Crystal & Space group & Theory & Result \\
\hline
CaFeC & No. 123 & ML-DFT (r2SCAN) & average linear thermal expansion coefficient at 300 K 8.8 ×10⁻⁶ K⁻¹ \\
Ta3Al3C & No. 227 & ML-r²SCAN, quasi-harmonic to first order & average linear CTE at 300 K (r2SCAN) 7.0 ×10⁻⁶ K⁻¹ \\
ScNbMoSn & No. 216 & ML-r²SCAN, quasi-harmonic to first order & average linear CTE at 300 K (r2SCAN) 7.9 ×10⁻⁶ K⁻¹ \\
Ba2Ag3Sb & Pmm2 & ML-r²SCAN+rVV10, quasi-harmonic to first order & average linear CTE at 300 K (r2SCAN) 16.2 ×10⁻⁶ K⁻¹ \\
η-carbide W6Co6C & - & ML-DFT (r2SCAN) & average linear thermal expansion coefficient at 300 K 6.9 ×10⁻⁶ K⁻¹ \\
Sc2TiN3 & No. 139 & ML-r²SCAN, quasi-harmonic to first order & average linear CTE at 300 K (r2SCAN) 7.9 ×10⁻⁶ K⁻¹ \\
LaPtSn & No. 62 & ML-r²SCAN+rVV10, quasi-harmonic to first order & average linear CTE at 300 K (r2SCAN) 11.2 ×10⁻⁶ K⁻¹ \\
In8Ge16C3 & Pma2 & ML-DFT (r2SCAN) & average linear thermal expansion coefficient at 300 K 6.3 ×10⁻⁶ K⁻¹ \\
PtCoRuNi & No. 216 & ML-r²SCAN, quasi-harmonic to first order & average linear CTE at 300 K (r2SCAN) 9.9 ×10⁻⁶ K⁻¹ \\
BaZr2Ti2N6 & No. 8 & ML-r²SCAN, quasi-harmonic to first order & average linear CTE at 300 K (r2SCAN) 8.1 ×10⁻⁶ K⁻¹ \\
MgFe4O5 & No. 100 & ML-r²SCAN+U & average linear thermal expansion coefficient at 300 K 9.5 ×10⁻⁶ K⁻¹ \\
Li2MnS3 & C2/m & ML-r²SCAN+rVV10 & average linear thermal expansion coefficient at 300 K 21.4 ×10⁻⁶ K⁻¹ \\
Tl2Sn2Se3 & P213 & ML-r²SCAN, quasi-harmonic to first order & average linear CTE at 300 K (r2SCAN) 25.1 ×10⁻⁶ K⁻¹ \\
YNaO2 & No. 166 & ML-r²SCAN, quasi-harmonic to first order & average linear CTE at 300 K (r2SCAN) 14.4 ×10⁻⁶ K⁻¹ \\
BaIn4O8 & R-3m & ML-r²SCAN+U & average linear thermal expansion coefficient at 300 K 7.4 ×10⁻⁶ K⁻¹ \\
BaVAl2 & No. 63 & ML-DFT (r2SCAN) & average linear thermal expansion coefficient at 300 K 13.6 ×10⁻⁶ K⁻¹ \\